Estimates for ideal, clean interfaces

ML-predicted r2SCAN+rVV10 gives the TiB2(0001) [P6/mmm]/MoSi2(110) [I4/mmm] interface a work of separation of 5.2 J/m².